At the ML-DFT-r2SCAN level, Zn2PrBa2 [P4/mbm] (remark: 4f levels left out) shows an estimated VBM–CBM gap of 0.00 eV.